In3RhGe4 (Pm) by ML-r2SCAN meta-GGA -> σ_abs/V for a small spherical nanoparticle in water at λ = 700–1350 nm 3.4 μm²/μm³
ScCu4In (F-43m) by ML-r2SCAN meta-GGA -> σ_abs/V for a small spherical nanoparticle in water at λ = 700–1350 nm 1.8 μm²/μm³
Ca9La2Si9NiGe6 (P4mm) by ML-r2SCAN meta-GGA -> σ_abs/V for a small spherical nanoparticle in water at λ = 700–1350 nm 5.9 μm²/μm³
DyPdRh4 (F-43m) by ML-r2SCAN meta-GGA -> σ_abs/V for a small spherical nanoparticle in water at λ = 700–1350 nm 2.7 μm²/μm³
Ca3Rh4Si4 (P-3) by ML-r2SCAN meta-GGA -> σ_abs/V for a small spherical nanoparticle in water at λ = 700–1350 nm 6.1 μm²/μm³
Si2Ag3Cu4 (C2/m) by ML-r2SCAN meta-GGA -> σ_abs/V for a small spherical nanoparticle in water at λ = 700–1350 nm 4.6 μm²/μm³
Mg6V5Pt (Immm) by ML-r2SCAN meta-GGA -> σ_abs/V for a small spherical nanoparticle in water at λ = 700–1350 nm 4.1 μm²/μm³
LaCu5Si7 (Imm2) by ML-r2SCAN meta-GGA -> σ_abs/V for a small spherical nanoparticle in water at λ = 700–1350 nm 3.8 μm²/μm³
VRuNiPt (P-1) by ML-r2SCAN meta-GGA -> σ_abs/V for a small spherical nanoparticle in water at λ = 700–1350 nm 2.4 μm²/μm³
VNi4Sn2Ru3Pt3 (Pmmm) by ML-r2SCAN meta-GGA -> σ_abs/V for a small spherical nanoparticle in water at λ = 700–1350 nm 3.0 μm²/μm³
IrGe2 (C2/m) by ML-r2SCAN meta-GGA -> σ_abs/V for a small spherical nanoparticle in water at λ = 700–1350 nm 4.8 μm²/μm³
Ni3RhTe8 (C2/m) by ML-r2SCAN+rVV10 -> σ_abs/V for a small spherical nanoparticle in water at λ = 700–1350 nm 4.3 μm²/μm³
CuGaAl2 (P4/mmm) by ML-r2SCAN meta-GGA -> σ_abs/V for a small spherical nanoparticle in water at λ = 700–1350 nm 1.4 μm²/μm³
Y8Ge3Se3Te (P-6m2) by ML-r2SCAN+rVV10 -> σ_abs/V for a small spherical nanoparticle in water at λ = 700–1350 nm 7.9 μm²/μm³
LaAsPd6S (R-3m) by ML-r2SCAN meta-GGA -> σ_abs/V for a small spherical nanoparticle in water at λ = 700–1350 nm 6.7 μm²/μm³
Mn6Ag5O5F9 (P4/mmm) by ML-r2SCAN meta-GGA -> σ_abs/V for a small spherical nanoparticle in water at λ = 700–1350 nm 9 μm²/μm³
PtGeN (P21/c) by ML-r2SCAN meta-GGA -> σ_abs/V for a small spherical nanoparticle in water at λ = 700–1350 nm 4.4 μm²/μm³
Fe6Cu3Ge8Ru (Pnnm) by ML-r2SCAN meta-GGA -> σ_abs/V for a small spherical nanoparticle in water at λ = 700–1350 nm 3.8 μm²/μm³
Y4AgGa3 (P-1) by ML-r2SCAN meta-GGA -> σ_abs/V for a small spherical nanoparticle in water at λ = 700–1350 nm 6.4 μm²/μm³
Nb20Pt9Au5N6 (Cmmm) by ML-r2SCAN meta-GGA -> σ_abs/V for a small spherical nanoparticle in water at λ = 700–1350 nm 3.7 μm²/μm³
Sc2HfPd4In4 (I41/a) by ML-r2SCAN meta-GGA -> σ_abs/V for a small spherical nanoparticle in water at λ = 700–1350 nm 4.7 μm²/μm³
Dy2AgAl6Si4 (R-3m) by ML-r2SCAN meta-GGA -> σ_abs/V for a small spherical nanoparticle in water at λ = 700–1350 nm 5.5 μm²/μm³
ordered LaSi1.75Ge0.25Ni2O (Pmm2) by ML-r2SCAN meta-GGA -> σ_abs/V for a small spherical nanoparticle in water at λ = 700–1350 nm 8.5 μm²/μm³
MoPdAs (P-62m) by ML-r2SCAN meta-GGA -> σ_abs/V for a small spherical nanoparticle in water at λ = 700–1350 nm 4.7 μm²/μm³